Estimated by a model fitted to DFT

With ML-HSE06, we obtain for the first-neighbour pair formed by the Ga-on-Si substitution and Ti on the Si sublattice in beta-Si3N4 (P63/m) a reaction energy gain for Ga_Si(-1) + Ti_Si(0) → Ga_Si–Ti_Si(-1) of 0.02 eV.
With ML-predicted HSE06, we obtain for Fe on the Hf sublattice immediately neighbouring La substituting for Hf in monoclinic HfO2 a pair binding energy at total charge -1 of 0.65 eV.
Calculations on Cl on Si's site next to O on Si's site in silicon with estimated HSE06 yield a complex binding energy for total charge +2 of 3.25 eV.
With ML-predicted HSE06, we obtain for K in place of one Si atom next to Lu substituting for Si in HfSiO4 (I41/amd) a neutral binding energy of 1.47 eV.
Calculations on the F_O-Re_Al pair in rhombohedral LaAlO3 with ML-HSE06 yield a neutral binding energy of 1.05 eV.
Calculations on the nearest-neighbour pair of the Zr_Ga substitutional defect and one Mo atom in place of a host Ga atom in β-Ga2O3 with estimated HSE06 yield a pair binding energy at total charge +3 of -0.67 eV.
Calculations on P substituting for Al paired with the Ni-on-Al substitution at nearest-neighbour distance in alpha-Al2O3 (R-3c) with ML-HSE06 yield a binding energy with the Fermi level at the valence band's top of -0.93 eV.
Calculations on the nearest-neighbour pair of substitutional Se on the P site and Mg substituting for Ga in zinc-blende GaP (F-43m) with surrogate HSE06 yield a binding energy with pair and constituents neutral of 2.91 eV.
Calculations on a nearest-neighbor pair of substitutional Mg on the Si sublattice and a Lu atom occupying a C site in 4H-SiC (P63mc) with ML-predicted HSE06 yield a binding energy (attraction positive) for Lu_C(0) + Mg_Si(-2) → Lu_C–Mg_Si(-2) of 0.94 eV.
With estimated HSE06, we obtain for calcium on the germanium site paired with zinc in place of one germanium atom in germanium a E_B (neutral) of 1.14 eV.
With estimated HSE06, we obtain for a nearest-neighbor pair of Ta replacing a Ge atom and a Li_Ge substitution in rutile GeO2 (P42/mnm) a binding energy (positive if they attract) (between neutral defects) of 3.89 eV.
Calculations on substitutional Al on the In site paired with a single N interstitial at nearest-neighbour distance in InGaZnO4 (P2/m) (an ordered alloy) with surrogate HSE06 yield a pair binding energy (Al_In(0) + N_i(+2) → Al_In–N_i(+2)) of 0.68 eV.
Calculations on the nearest-neighbour pair of C at a site normally held by Sn and Si substituting for O in rutile SnO2 (P42/mnm) with estimated HSE06 yield a binding energy (positive if they attract) (Fermi level at the valence band's top) of 2.84 eV.
With ML-HSE06, we obtain for Se on O's site next to Si on Zn's site in wurtzite ZnO a complex binding energy with E_F at mid-gap of -0.31 eV.
Calculations on Mn in place of one Zr atom next to substitutional Si on the Zr sublattice in monoclinic ZrO2 with ML-predicted HSE06 yield a neutral binding energy of 0.32 eV.
With ML-predicted HSE06, we obtain for the first-neighbour pair formed by Ag substituting for Ga and one Y atom in place of a host Ga atom in wurtzite GaN an equilibrium binding energy at the valence band's top of 0.05 eV.
With ML-HSE06, we obtain for Ni on Al's site next to interstitial Li in wurtzite AlN (P63mc) a binding energy for all-neutral constituents of 5.09 eV.
With surrogate HSE06, we obtain for the 1NN complex of the Al-on-Si substitution with B substituting for Si in zinc-blende SiGe (an ordered alloy) a binding energy evaluated at the valence band's top of -0.28 eV.
With ML-HSE06, we obtain for Fe at an interstitial site with one F atom in place of a host O atom as its nearest neighbour in HfZrO4 (Pc) (an ordered alloy) a stabilization energy of the pair in F_O(+1) + Fe_i(+3) → F_O–Fe_i(+4) of -0.48 eV.
With ML-estimated HSE06, we obtain for Na substituting for Ti directly beside interstitial Be in tetragonal SrTiO3 (I4/mcm) a Fermi-level-dependent binding energy at mid-gap of 0.46 eV.
With ML-predicted HSE06, we obtain for Na on Ga's site next to Si on Ga's site in zinc-blende GaAs (F-43m) a pair binding energy for a Fermi level at the valence band's top of 0.39 eV.
With estimated HSE06, we obtain for the Ga_Mo-Cl_i complex in bulk 2H-MoS2 a Fermi-level-dependent binding energy at mid-gap of 1.58 eV.
With surrogate HSE06, we obtain for Ta occupying one Ga site immediately neighbouring a single Se atom replacing Sb in zinc-blende GaSb a binding energy of the neutral pair of 0.25 eV.
With ML-predicted DFT-HSE06, we obtain for a vacancy on the indium sublattice neighboring vanadium at an interstitial site in zinc-blende InP (No. 216) an Eb (energy released on pairing) for V_In⁻ + vanadiumᵢ²⁺ → (V_In–vanadiumᵢ)⁺ of 3.12 eV.
With ML-estimated HSE06, we obtain for a complex of the Ca-on-Si substitution and the P-on-Si substitution at nearest-neighbour separation in alpha-quartz SiO2 a binding energy associated with Ca_Si(-2) + P_Si(-1) → Ca_Si–P_Si(-3) of -0.26 eV.
With ML-predicted HSE06, we obtain for a complex of a fluorine atom occupying a tellurium site and an iodine atom occupying a tellurium site in zinc-blende CdTe (F-43m) an association energy for F_Te(-1) + I_Te(+1) → F_Te–I_Te(0) of 0.62 eV.
With estimated HSE06, we obtain for the nearest-neighbour pair of one Mg atom in place of a host Zn atom and Te occupying one Zn site in cubic ZnTe a binding energy (positive if they attract) (Mg_Zn(0) + Te_Zn(-1) → Mg_Zn–Te_Zn(-1)) of 0.12 eV.
Calculations on a Re atom occupying a Zn site next to interstitial N in zinc-blende ZnS (F-43m) with ML-predicted HSE06 yield a binding energy when E_F lies at the conduction band's bottom of -0.1 eV.
Calculations on the As_O-Be_O complex in wurtzite BeO with ML-predicted HSE06 yield a binding energy when E_F lies at the valence band's top of -2.09 eV.
With ML-predicted HSE06, we obtain for the Nb_Zr-Mn_i complex in ZrSiO4 (I41/amd) a binding energy associated with Nb_Zr(0) + Mn_i(+1) → Nb_Zr–Mn_i(+1) of 0.69 eV.
Calculations on the C-on-O substitution as a nearest neighbour of Ca occupying one In site in cubic In2O3 with ML-estimated HSE06 yield a complex binding energy with E_F at mid-gap of 3.18 eV.
With surrogate HSE06, we obtain for Na on W's site next to O on S's site in 2H-WS2 (P63/mmc) a charge-conserving binding energy for Na_W(-1) + O_S(0) → Na_W–O_S(-1) of 1.09 eV.